Surrogate-model predictions

the cubic InSb(100)/tetragonal Ba2ZrO4(001) interface was studied in ML-estimated r2SCAN+rVV10, where its work of separation equals 0.59 J/m².

Fm-3m ZrC(100) on P42/mnm Bi2MgO6(110) was studied in ML-estimated r2SCAN+rVV10 (remark: this method failed a lab check: work of separation), where its work of separation equals 5.47 J/m².

Within ML-estimated r2SCAN+rVV10, a Pb(111)/CuAl2-structured W2B(101) stack (remark: this method has passed no lab check, and failed one on pairs that react) is found to have a work of separation of 2.32 J/m².

an Al(111)/TaN-terminated ε-Fe2N-structured Ta2N(10−11) stack was studied in ML-estimated r2SCAN+rVV10 (remark: this method has passed no lab check, and failed one on pairs that react), where its work of separation equals 2.37 J/m².

Within ML-estimated r2SCAN+rVV10, Im-3m Ta(100) on Cmcm CaPtO3(001) (remark: this method failed a lab check: work of separation) is found to have a work of separation of 4.81 J/m².

the rhombohedral Y2C(0001)/orthorhombic RuGa2(001) interface was studied in ML-estimated r2SCAN+rVV10 (remark: this method failed a lab check: work of separation), where its work of separation equals 3.07 J/m².

Pd(001) on TaN(001) (rock salt structure) was studied in ML-estimated r2SCAN+rVV10 (remark: this method has passed no lab check, and failed one on pairs that react), where its work of separation equals 3.73 J/m².

Within ML-estimated r2SCAN+rVV10, the hexagonal Ru7B3(10-10)/tetragonal CdAs2(110) interface (remark: this method failed a lab check: work of separation) is found to have a work of separation of 2.18 J/m².

Within ML-estimated r2SCAN+rVV10, the cubic TiC(100)/CsCl-type PrCd(100) interface is found to have a work of separation of 2.15 J/m².

Within ML-estimated r2SCAN+rVV10, the tetragonal V8N(100)/tetragonal ZnSnAs2(110) interface (remark: this method failed a lab check: work of separation) is found to have a work of separation of 3.17 J/m².

Within ML-estimated r2SCAN+rVV10, Fd-3m YRh2(111) on P-3m1 MgCl2(0001) (remark: this method failed a lab check: work of separation) is found to have a work of separation of 0.64 J/m².

Within ML-estimated r2SCAN+rVV10, the orthorhombic PtSi(011)/hcp Os(10-10) interface is found to have a work of separation of 3.78 J/m².